Estimates for ideal, clean interfaces

crystal & method & remark & result \\
\hline
Im-3m W(110) on Pnma BaCu2S2(100) & ML-r²SCAN+rVV10 & this method failed a lab check: work of separation & work per unit area to separate the interface into two free surfaces 2.83 J/m2 \\
cubic Co$_{2}$FeAl (100) covered by orthorhombic Cu$_{3}$Sn (001) & ML-r²SCAN+rVV10 & - & work per unit area to separate the interface into two free surfaces 3.28 J/m2 \\
cubic InP (100) covered by orthorhombic LaRh (010) & ML-r²SCAN+rVV10 & this method failed a lab check: work of separation & work per unit area to separate the interface into two free surfaces 2.83 J/m2 \\
cubic NbIr$_{3}$ (110) covered by cubic MgAu (111) & ML-r²SCAN+rVV10 & - & work per unit area to separate the interface into two free surfaces 3.82 J/m2 \\
Pm-3n V3Sn(111) on R-3m GaGeTe(0001) & ML-r²SCAN+rVV10 & this method failed a lab check: work of separation & work per unit area to separate the interface into two free surfaces 1.68 J/m2 \\
Ti (0001)/tetragonal zirconia-type ZrO$_{2}$ (001) stack & ML-r²SCAN+rVV10 & this method failed a lab check: a work of adhesion's change between two substrates & reversible work per unit area to separate the interface into two free surfaces 3.42 J/m2 \\
cubic Rb$_{2}$TeCl$_{6}$ (110) covered by hexagonal RhTe (10-10) & ML-r²SCAN+rVV10 & this method failed a lab check: work of separation & work per unit area to separate the interface into two free surfaces 0.17 J/m2 \\
Fd-3m HfMo2(100) on I4/mcm Ta2B(001) & ML-r²SCAN+rVV10 & - & work per unit area to separate the interface into two free surfaces 4.83 J/m2 \\
cubic HfMo$_{2}$ (111) covered by cubic PdSb$_{2}$ (111) & ML-r²SCAN+rVV10 & - & work per unit area to separate the interface into two free surfaces 4.18 J/m2 \\
W (110)/MgF$_{2}$ (110) stack & ML-r²SCAN+rVV10 & this method failed a lab check: a work of adhesion's change between two substrates & reversible work per unit area to separate the interface into two free surfaces 0.78 J/m2 \\
F-43m ScPtSb(110) on C2221 Y3TaO7(100) & ML-r²SCAN+rVV10 & - & work per unit area to separate the interface into two free surfaces 1.52 J/m2 \\
Pa-3 PdAs2(110) on P63/m Nb3S4(10-10) & ML-r²SCAN+rVV10 & - & work per unit area to separate the interface into two free surfaces 1.43 J/m2 \\